Machine-learning estimates for possibly hypothetical materials (not simulated directly).

Calculations on Ag2CdSiS2Se2 (space group C2) with ML-r2SCAN yield a bulk modulus B of 54 GPa.
With ML-r2SCAN, we obtain for Ca2YAu3 (space group Cmmm) a bulk modulus B of 66 GPa.
With ML-r2SCAN, we obtain for Eu5Si3H (space group I4/mcm) a bulk modulus B of 41.6 GPa.
With ML-r2SCAN, we obtain for Tl3Ba3HfCrTa4O18 (space group P-3m1) a bulk modulus B of 177 GPa.
With ML-r²SCAN+rVV10, we obtain for TmAs (thulium monoarsenide) (space group Fm-3m) a bulk modulus B of 89 GPa.
Calculations on BaSc3Pt (space group Pm-3m) with ML-r2SCAN yield a bulk modulus B of 49.7 GPa.
With ML-r2SCAN, we obtain for Pd2Cu8AgAu13 (space group Cmmm) a bulk modulus B of 155 GPa.
With ML-r2SCAN, we obtain for Sc13W6N21 (space group P-31m) a bulk modulus B of 242 GPa.
Calculations on CdCuSi4As5 (space group I-4c2) with ML-r2SCAN yield a bulk modulus B of 74 GPa.
Calculations on LaSbSeO6 (space group P6_322) with ML-r2SCAN yield a bulk modulus B of 131 GPa.
With ML-r2SCAN, we obtain for InIrSn (space group P6_3/mmc) a bulk modulus B of 128 GPa.
Calculations on La3YRu2 (space group C2/m) with ML-r2SCAN yield a bulk modulus B of 39.9 GPa.